{"formula": "interface of Mg₀.₀₆₂₅Cd₀.₀₆₂₅Zn₀.₈₇₅O with InAlN (25% In), strained to GaN (0001)", "xc": "ML-HSE06+SOC", "remark": "this method failed a lab check", "electron barrier from Mg₀.₀₆₂₅Cd₀.₀₆₂₅Zn₀.₈₇₅O into In₀.₂₅Al₀.₇₅N [eV]": 0.54}
{"formula": "interface of In₀.₇₅Al₀.₀₆₂₅Ga₀.₁₈₇₅As with In₀.₃₁₂₅Al₀.₆₈₇₅As₀.₆₈₇₅P₀.₃₁₂₅, strained to AlAs (001)", "xc": "ML-HSE06+SOC", "remark": "this method failed a lab check", "electron barrier from In₀.₇₅Al₀.₀₆₂₅Ga₀.₁₈₇₅As into In₀.₃₁₂₅Al₀.₆₈₇₅As₀.₆₈₇₅P₀.₃₁₂₅ [eV]": 0.69}
{"formula": "interface of InAlAs (68.75% In) with In₀.₃₇₅Ga₀.₆₂₅As₀.₀₆₂₅Sb₀.₉₃₇₅, strained to InP (110)", "xc": "ML-HSE06+SOC", "remark": "this method failed a lab check", "electron barrier from In₀.₆₈₇₅Al₀.₃₁₂₅As into In₀.₃₇₅Ga₀.₆₂₅As₀.₀₆₂₅Sb₀.₉₃₇₅ [eV]": 0.20}
{"formula": "interface of InAlP (93.75% In) with InAsP (56.25% P), strained to ZnTe (001)", "xc": "ML-HSE06+SOC", "remark": "this method failed a lab check", "electron barrier from In₀.₉₃₇₅Al₀.₀₆₂₅P into InAs₀.₄₃₇₅P₀.₅₆₂₅ [eV]": -0.28}
{"formula": "interface of In₀.₃₇₅Ga₀.₆₂₅As₀.₄₃₇₅P₀.₅₆₂₅ with ZnMgS (75% Zn), strained to Zn₀.₅₆₂₅Mg₀.₄₃₇₅S (001)", "xc": "ML-HSE06+SOC", "remark": "this method failed a lab check", "electron barrier from In₀.₃₇₅Ga₀.₆₂₅As₀.₄₃₇₅P₀.₅₆₂₅ into Zn₀.₇₅Mg₀.₂₅S [eV]": 0.28}
{"formula": "interface of SiGe (6.25% Ge) with InAsP (31.25% P), strained to In₀.₃₇₅Al₀.₆₂₅As (001)", "xc": "ML-HSE06+SOC", "remark": "this method failed a lab check", "electron barrier from Si₀.₉₃₇₅Ge₀.₀₆₂₅ into InAs₀.₆₈₇₅P₀.₃₁₂₅ [eV]": 0.14}
{"formula": "In0.625Ga0.375As0.9375P0.0625/In0.3125Al0.6875P on InP(001)", "xc": "ML-HSE06+SOC", "remark": "this method failed a lab check", "electron barrier from In₀.₆₂₅Ga₀.₃₇₅As₀.₉₃₇₅P₀.₀₆₂₅ into In₀.₃₁₂₅Al₀.₆₈₇₅P [eV]": 0.56}
{"formula": "interface of AlAsSb (93.75% Sb) with InAlP (50% In), strained to AlSb (001)", "xc": "ML-HSE06+SOC", "remark": "this method failed a lab check", "electron barrier from AlAs₀.₀₆₂₅Sb₀.₉₃₇₅ into In₀.₅Al₀.₅P [eV]": -0.75}
{"formula": "interface of ZnCdTe (6.25% Zn) with InSb, strained to Zn₀.₂₅Mg₀.₇₅Te (001)", "xc": "ML-HSE06+SOC", "remark": "this method failed a lab check", "electron barrier from Zn₀.₀₆₂₅Cd₀.₉₃₇₅Te into InSb [eV]": -0.40}
{"formula": "interface of InAsP (87.5% P) with InAlSb (18.75% In), strained to InP (110)", "xc": "ML-HSE06+SOC", "remark": "this method failed a lab check", "electron barrier from InAs₀.₁₂₅P₀.₈₇₅ into In₀.₁₈₇₅Al₀.₈₁₂₅Sb [eV]": 0.48}
{"formula": "interface of In₀.₁₈₇₅Al₀.₀₆₂₅Ga₀.₇₅As with MgS, strained to GaAs (001)", "xc": "ML-HSE06+SOC", "remark": "this method failed a lab check", "electron barrier from In₀.₁₈₇₅Al₀.₀₆₂₅Ga₀.₇₅As into MgS [eV]": 0.66}
{"formula": "interface of InGaSb (25% In) with InAlSb (50% In), strained to GaAs (001)", "xc": "ML-HSE06+SOC", "remark": "this method failed a lab check", "electron barrier from In₀.₂₅Ga₀.₇₅Sb into In₀.₅Al₀.₅Sb [eV]": -0.05}
{"formula": "interface of InP with In₀.₂₅Ga₀.₇₅As₀.₈₁₂₅Sb₀.₁₈₇₅, strained to InP (001)", "xc": "ML-HSE06+SOC", "remark": "this method failed a lab check", "electron barrier from InP into In₀.₂₅Ga₀.₇₅As₀.₈₁₂₅Sb₀.₁₈₇₅ [eV]": -0.19}
{"formula": "interface of SiGe (50% Ge) with In₀.₃₇₅Al₀.₃₁₂₅Ga₀.₃₁₂₅P, strained to Ge₀.₉Sn₀.₁ (001)", "xc": "ML-HSE06+SOC", "remark": "this method failed a lab check", "electron barrier from Si₀.₅Ge₀.₅ into In₀.₃₇₅Al₀.₃₁₂₅Ga₀.₃₁₂₅P [eV]": 0.45}
{"formula": "interface of In₀.₃₇₅Al₀.₄₃₇₅Ga₀.₁₈₇₅As with InAlAs (18.75% In), strained to InP (001)", "xc": "ML-HSE06+SOC", "remark": "this method failed a lab check", "electron barrier from In₀.₃₇₅Al₀.₄₃₇₅Ga₀.₁₈₇₅As into In₀.₁₈₇₅Al₀.₈₁₂₅As [eV]": 0.31}
{"formula": "interface of In₀.₃₇₅Ga₀.₆₂₅As₀.₅₆₂₅Sb₀.₄₃₇₅ with AlGaSb (25% Al), strained to GaSb (001)", "xc": "ML-HSE06+SOC", "remark": "this method failed a lab check", "electron barrier from In₀.₃₇₅Ga₀.₆₂₅As₀.₅₆₂₅Sb₀.₄₃₇₅ into Al₀.₂₅Ga₀.₇₅Sb [eV]": 0.77}
{"formula": "interface of ZnCdSe (68.75% Zn) with InAlAs (25% In), strained to In₀.₆₂₅Al₀.₃₇₅As (001)", "xc": "ML-HSE06+SOC", "remark": "this method failed a lab check", "electron barrier from Zn₀.₆₈₇₅Cd₀.₃₁₂₅Se into In₀.₂₅Al₀.₇₅As [eV]": 0.52}
{"formula": "interface of InAlN (25% In) with InAlN (18.75% In), strained to ZnO (101̄0)", "xc": "ML-HSE06+SOC", "remark": "this method failed a lab check", "electron barrier from In₀.₂₅Al₀.₇₅N into In₀.₁₈₇₅Al₀.₈₁₂₅N [eV]": 0.20}
{"formula": "Si0.59375Ge0.34375Sn0.0625/Si0.65625Ge0.34375 on Si0.15625Ge0.84375(001)", "xc": "ML-HSE06+SOC", "remark": "this method failed a lab check", "electron barrier from Si₀.₅₉₃₇₅Ge₀.₃₄₃₇₅Sn₀.₀₆₂₅ into Si₀.₆₅₆₂₅Ge₀.₃₄₃₇₅ [eV]": -0.15}
{"formula": "interface of AlAsSb (25% Sb) with CdSSe (43.75% Se), strained to GaP (110)", "xc": "ML-HSE06+SOC", "remark": "this method failed a lab check", "electron barrier from AlAs₀.₇₅Sb₀.₂₅ into CdS₀.₅₆₂₅Se₀.₄₃₇₅ [eV]": -0.39}
{"formula": "interface of AlGaAs (12.5% Al) with InAlP (37.5% In), strained to In₀.₁₂₅Al₀.₈₇₅As (001)", "xc": "ML-HSE06+SOC", "remark": "this method failed a lab check", "electron barrier from Al₀.₁₂₅Ga₀.₈₇₅As into In₀.₃₇₅Al₀.₆₂₅P [eV]": 0.04}
{"formula": "interface of InP with SiGe (59.375% Ge), strained to InP (001)", "xc": "ML-HSE06+SOC", "remark": "this method failed a lab check", "electron barrier from InP into Si₀.₄₀₆₂₅Ge₀.₅₉₃₇₅ [eV]": -0.20}
{"formula": "interface of GaAsSb (50% Sb) with InAlAs (37.5% In), strained to InP (110)", "xc": "ML-HSE06+SOC", "remark": "this method failed a lab check", "electron barrier from GaAs₀.₅Sb₀.₅ into In₀.₃₇₅Al₀.₆₂₅As [eV]": 0.15}
{"formula": "interface of GaAs with In₀.₁₈₇₅Al₀.₈₁₂₅As₀.₆₈₇₅Sb₀.₃₁₂₅, strained to InP (001)", "xc": "ML-HSE06+SOC", "remark": "this method failed a lab check", "electron barrier from GaAs into In₀.₁₈₇₅Al₀.₈₁₂₅As₀.₆₈₇₅Sb₀.₃₁₂₅ [eV]": 0.70}
{"formula": "interface of AlN with GaAs, strained to GaAs (001)", "xc": "ML-HSE06+SOC", "remark": "this method failed a lab check", "electron barrier from AlN into GaAs [eV]": -0.99}
{"formula": "interface of CdO with AlGaN (25% Al), strained to GaN (0001)", "xc": "ML-HSE06+SOC", "remark": "this method failed a lab check", "electron barrier from CdO into Al₀.₂₅Ga₀.₇₅N [eV]": 1.70}
{"formula": "interface of In₀.₂₅Al₀.₃₇₅Ga₀.₃₇₅Sb with CdSTe (43.75% Te), strained to GaSb (001)", "xc": "ML-HSE06+SOC", "remark": "this method failed a lab check", "electron barrier from In₀.₂₅Al₀.₃₇₅Ga₀.₃₇₅Sb into CdS₀.₅₆₂₅Te₀.₄₃₇₅ [eV]": -0.72}
{"formula": "interface of Al₀.₉₃₇₅Ga₀.₀₆₂₅As₀.₇₅Sb₀.₂₅ with In₀.₁₈₇₅Al₀.₇₅Ga₀.₀₆₂₅As₀.₅Sb₀.₅, strained to GaSb (001)", "xc": "ML-HSE06+SOC", "remark": "this method failed a lab check", "electron barrier from Al₀.₉₃₇₅Ga₀.₀₆₂₅As₀.₇₅Sb₀.₂₅ into In₀.₁₈₇₅Al₀.₇₅Ga₀.₀₆₂₅As₀.₅Sb₀.₅ [eV]": 0.30}
{"formula": "interface of MgZnO (12.5% Mg) with CdZnO (18.75% Cd), strained to GaN (0001)", "xc": "ML-HSE06+SOC", "remark": "this method failed a lab check", "electron barrier from Mg₀.₁₂₅Zn₀.₈₇₅O into Cd₀.₁₈₇₅Zn₀.₈₁₂₅O [eV]": -0.63}
{"formula": "interface of MgS₀.₄₃₇₅Se₀.₄₃₇₅Te₀.₁₂₅ with MgS₀.₃₁₂₅Se₀.₅₆₂₅Te₀.₁₂₅, strained to In₀.₁₈₇₅Ga₀.₈₁₂₅P (001)", "xc": "ML-HSE06+SOC", "remark": "this method failed a lab check", "electron barrier from MgS₀.₄₃₇₅Se₀.₄₃₇₅Te₀.₁₂₅ into MgS₀.₃₁₂₅Se₀.₅₆₂₅Te₀.₁₂₅ [eV]": -0.03}
{"formula": "interface of In₀.₅Al₀.₃₁₂₅Ga₀.₁₈₇₅As with In₀.₅₆₂₅Ga₀.₄₃₇₅P₀.₅Sb₀.₅, strained to In₀.₂₅Ga₀.₇₅As (001)", "xc": "ML-HSE06+SOC", "remark": "this method failed a lab check", "electron barrier from In₀.₅Al₀.₃₁₂₅Ga₀.₁₈₇₅As into In₀.₅₆₂₅Ga₀.₄₃₇₅P₀.₅Sb₀.₅ [eV]": 0.21}
{"formula": "AlSb/InP0.75Sb0.25 on GaSb(001)", "xc": "ML-HSE06+SOC", "remark": "this method failed a lab check", "electron barrier from AlSb into InP₀.₇₅Sb₀.₂₅ [eV]": -1.03}